Surrogate-model predictions

hafnium oxide in #29, (Sn(Hf)–V(Hf)) defect complex by ML-estimated HSE06 (remark: shallow levels aren't counted) -> transition level above valence band (-1/-2) 1.84 eV